Machine-learning estimates, not calculations

{"compound": "monoclinic HfO2", "system": "Ag_Hf-O_i pair", "method": "ML-HSE06", "remark": "shallow levels aren't counted", "transition level above valence band (-1/-2) [eV]": 2.06}